These calculated values have been blurred a little, so none is exact.

Within approximate HSE06, the pair binding energy (> 0 is attractive) for Fermi energy at the conduction band edge for titanium substituting for hafnium next to zirconium substituting for hafnium in monoclinic HfO2 comes to 0.40 eV.
In approximate r2SCAN+rVV10, the work of separation per unit area associated with an YGa2(10-11)/MnAl(201) stack is 2.55 J m-2.
The entry for carbon substituting for nitrogen next to a nitrogen vacancy in cubic BN (remark: C_N–v_N can rearrange into a lower defect) records the approximate PBE0 (+2/+1) defect level above the top of the valence band as 2.16 eV.
For In2AsP(110) contacted by CaGe (remark: this method failed its lab check), approximate r2SCAN with HSE06 band edges gives the n-type SBH as -0.4 eV.
Applied to Ta on Hf's site next to Y on Hf's site in HfZrO4 (Pc, an ordered alloy) (remark: some electrons of Ta_Hf–Y_Hf(-4) may be the host's own; some electrons of Ta_Hf(-3) may be the host's own), approximate PBE0 gives the pair binding energy (> 0 is attractive) for Ta_Hf^{-3} + Y_Hf^{-1} -> (Ta_Hf–Y_Hf)^{-4} as about 0.00 eV.
Approximate dielectric-dependent hybrid + SOC | BiScO3/YLuO3 on KTaO3(001) (remark: this method failed a lab check: barrier for electrons) | conduction band discontinuity ΔE_c (positive if higher in the second layer) | 2.29 eV
Next is a substitutional arsenic atom next to a substitutional indium atom in diamond cubic Si (Fd-3m), where approximate HSE06 puts the pair binding energy (> 0 is attractive) for neutral pair from neutral constituents at 1.9 eV.
For cobalt interstitial migration in ordered ferroelectric Hf0.5Zr0.5O2 (Pc, q = 0, unpaired electrons: 1), we find the approximate r²SCAN E_mig along [1 0 0] to be about 1.58 eV.
